Estimates, from a fitted model

The standard ML-estimated thermal conductivity of Mg2Ge0.47Si0.53 is 4.71 W/(m K).

Take the ML-estimated heat conductivity of Ag3RhI6 to be 0.147 W/(m K).

Recall that the ML-estimated room-temperature thermal conductivity of TlAgCs₂Br₆ is 0.65 W/(m K).

Na₂SiCl₆ has an ML-estimated thermal conductivity of approximately 0.0089 W/(cm K).

In what follows, the ML-estimated thermal conductivity of SnCl4 is taken as 4.56 W/(m K).

Ni₃As₁.₂P₀.₈O₈ displays an ML-estimated room-temperature thermal conductivity of 8.4 W/(m K).

# room-temperature ML-estimated thermal conductivity for CsCuF3
value = '1.16 W m⁻¹ K⁻¹'